TiN(001) on top of Sc-terminated ScB2(11−21) was studied in ML-r2SCAN+rVV10, where its interface spacing equals 1.95 angstrom. Y(0001) on top of RuO2(110) was studied in ML-r2SCAN+rVV10, where its interface spacing equals 0.88 angstrom. Within ML-r2SCAN+rVV10, CuZn(110) on top of LaAlO3(11−20) is found to have an interface spacing of 2.12 angstrom. Within ML-r2SCAN+rVV10, Cu(001) on top of Mo2N(101) is found to have an interface spacing of 1.62 angstrom. Within ML-r2SCAN+rVV10, Bi(0001) on top of MoN(10−11) is found to have an interface spacing of 2.24 angstrom. Within ML-r2SCAN+rVV10, Mo(110) on top of V-terminated VB2(0001) is found to have an interface spacing of 2.24 angstrom. Within ML-r2SCAN+rVV10, Nb(110) on top of Y-terminated YB2(0001) is found to have an interface spacing of 2.81 angstrom. Within ML-r2SCAN+rVV10, Bi(0001) on N-ended Ta2N(−12−11) (ε-Fe2N structure) is found to have an interface spacing of 1.53 angstrom. CoAl(110) on PbF2(111) (fluorite structure) was studied in ML-r2SCAN+rVV10, where its interface spacing equals 1.81 angstrom. Ag(111) on top of La2SiO5(−101) was studied in ML-r2SCAN+rVV10, where its interface spacing equals 2.21 angstrom. Within ML-r2SCAN+rVV10, In(101) on O-ended PdCoO2(0001) (delafossite structure) is found to have an interface spacing of 2.00 angstrom. V(110) on top of InTaO4(010) was studied in ML-r2SCAN+rVV10, where its interface spacing equals 1.33 angstrom. Ga(010) on top of WB(110) was studied in ML-r2SCAN+rVV10, where its interface spacing equals 1.67 angstrom. Within ML-r2SCAN+rVV10, Sn(100) on top of ZnWO4(010) is found to have an interface spacing of 2.72 angstrom. Sc(0001) on top of Ta2O5(100) was studied in ML-r2SCAN+rVV10, where its interface spacing equals 1.14 angstrom. In(101) on top of Al-terminated V2AlC(0001) was studied in ML-r2SCAN+rVV10, where its interface spacing equals 2.57 angstrom. V(110) on top of Nb-terminated Nb2AlC(0001) was studied in ML-r2SCAN+rVV10, where its interface spacing equals 2.38 angstrom. Within ML-r2SCAN+rVV10, Mg(0001) on top of diamond-type C(111) is found to have an interface spacing of 2.19 angstrom. Ta(110) on top of Ga-terminated Ti2GaC(0001) was studied in ML-r2SCAN+rVV10, where its interface spacing equals 2.21 angstrom. Within ML-r2SCAN+rVV10, Y(0001) on top of LaPO4(010) is found to have an interface spacing of 1.71 angstrom. Within ML-r2SCAN+rVV10, AgMg(110) on top of LiGaO2(010) is found to have an interface spacing of 1.85 angstrom. Within ML-r2SCAN+rVV10, Ru(0001) on top of YF3(111) is found to have an interface spacing of 2.09 angstrom. CuAu(101) on top of Pd-terminated PdCoO2(0001) was studied in ML-r2SCAN+rVV10, where its interface spacing equals 2.24 angstrom. Within ML-r2SCAN+rVV10, AgMg(110) on Mo2N(001) (anti-anatase structure) is found to have an interface spacing of 2.36 angstrom.